a film of a-Pr0.6Ge0.4O1.7 on GaN was studied in ML-r2SCAN with hybrid band edges (remark: a learned potential made the glass; this method failed a lab check; 4f levels left out), where its electron barrier height equals 1.55 eV.
Within ML-r2SCAN with hybrid band edges, a film of a-Al0.7B0.3O0.91N0.39 on SiGe (remark: a learned potential made the glass; this method failed a lab check) is found to have an electron barrier height of 2.31 eV.
Within ML-r2SCAN with hybrid band edges, a film of a-Ga0.9In0.1O1.33N0.15 on Ge (remark: a learned potential made the glass; this method failed a lab check) is found to have an electron barrier height of 0.11 eV.
Within ML-r2SCAN with hybrid band edges, a film of a-Tm2Zn2O5 on GaN (remark: a learned potential made the glass; this method failed a lab check; 4f levels left out) is found to have an electron barrier height of 0.37 eV.
Within ML-r2SCAN with hybrid band edges, a film of a-Zn0.6Dy0.4O0.87N0.22 on 4H-SiC (remark: a learned potential made the glass; this method failed a lab check; 4f levels left out) is found to have an electron barrier height of -1.16 eV.
Within ML-r2SCAN with hybrid band edges, amorphous Sr0.8Al0.2O0.8N0.2 on InGaAs2 (remark: a learned potential made the glass; this method failed a lab check) is found to have an electron barrier height of 1.57 eV.
a film of a-Zr0.6Si0.4O2 on SiGe3 was studied in ML-r2SCAN with hybrid band edges (remark: a learned potential made the glass; this method failed a lab check), where its electron barrier height equals 2.40 eV.
a film of a-Mg0.5Y0.5O1.07N0.12 on GaSb was studied in ML-r2SCAN with hybrid band edges (remark: a learned potential made the glass; this method failed a lab check), where its electron barrier height equals 1.84 eV.